Approximate values: calculated results with some random noise added.

If you need the pairing energy for neutral pair from neutral constituents (isolated defects minus complex) for a Sn–Al defect pair (Sn_Ga–Al_Zn) in InGaZnO4 (P2/m, No. 10, an ordered alloy), approximate HSE06 gives about -0.25 eV.
Method: approximate HSE06; property: metastable (3−/2−) charge transition level below the CBM; structure: Y on Al's site next to a vacancy of Al in α-Al2O3 (R-3c) (remark: Y_Al–v_Al can rearrange into a lower defect); value: about 6.4 eV.
Q: What is the approximate r2SCAN+rVV10 unrelaxed separation energy per unit area for the TiN(110)–monolayer GaTe interface? A: about 1.24 J/m2.
Modelling N in place of Ge or Si at the interface of Si0.5Ge0.5 on Si(001) (1.69×10¹⁴ per cm²) (remark: another sort of site lies lower; the alloy is an ordered stand-in) with approximate HSE06, one finds that the band offset shift (Si0.5Ge0.5 − Si) is about 0.03 eV.
In the approximate r2SCAN+rVV10 with HSE06 band edges description of the LaYO3(100)/VFeSb(110) heterojunction, the valence-band edge of the film above that of the substrate is -3.56 eV.
System: C on O's site next to Si on Zr's site in monoclinic ZrO2 (P21/c); functional: approximate HSE06; pairing energy for C_O^2+ + Si_Zr^0 -> (C_O-Si_Zr)^2+ (isolated defects minus complex): about 3.19 eV.
Within the approximate HSE06 approximation, the dopant energy at the interface relative to that in bulk GaN for Sc in place of Ga or In at the interface of In0.25Ga0.75N on GaN(0001) (2.85×10¹⁴ per cm²) (remark: a nearly equal site gives another shift) takes the value about -0.05 eV.
Within approximate r²SCAN, the solute-vacancy binding energy (positive = attractive) for vacancy-mediated Sn diffusion on the Mo sublattice in Mo comes to about 0.7 eV.
Using approximate r²SCAN, we find that the pairing energy for Ga_As^2- + O_As^+ -> (Ga_As-O_As)^- (isolated defects minus complex) for an O–Ga defect pair (O_As–Ga_As) in GaAs is about 1.27 eV.
The predicted work of separation for CuPd(110)/SrF2(111) (fluorite type) (remark: this method failed a lab check: a work of adhesion's change between two substrates), using approximate r2SCAN+rVV10, is about 0.7 J/m2.
Going by approximate HSE06, the metastable (−/0) charge transition level above the VBM for a Sc–Ge defect pair (Sc_Al–Ge_Al) in AlN should be 4.4 eV.
The predicted upper limit of the migration energy within the (1 0 0) plane for Si hopping between interstitial positions in θ-Al2O3 (q=0), using approximate r²SCAN, is about 3.39 eV.
What does approximate HSE06 give for the metastable (+/2+) charge transition level below the CBM of a silicon–oxygen divacancy (v_Si–v_O) in quartz (SiO2) (P3_221, No. 154) (remark: a lower state of v_O–v_Si(+2) may be missing; v_O–v_Si(+2) may not be converged)? about 5.4 eV.
Based on approximate HSE06, the (0 0 1) in-plane migration barrier for vanadium hopping between interstitial positions in tetragonal SnO (q=+3) (remark: The search reached its limit of time before it had tried every likely hop, so a lower path is likelier than usual; r2SCAN's barrier changed by +0.93 eV from the smaller supercell to the larger, so it may not be converged in the cell's size; The lowest form's or the saddle's largest moves, in the smaller cell and then in HSE06, add up to over 0.8 Å, so HSE06's value is less sure) is estimated at about 1.15 eV.
